| Formula | Space group | System | Theory | Remark | Result |
|---|---|---|---|---|---|
| Mg2 Na3 Te6 U1 | C2/m, #12 | - | ML-r2SCAN | - | band gap Eg neglecting spin-orbit coupling (r2SCAN) 0.90 eV |
| In2TiO5 | Pnma | interstitial H, in the growth that favours it most | ML-r²SCAN with HSE06 band edges | further charges may be stable | formation energy at the VBM for charge state +1 -2.05 eV |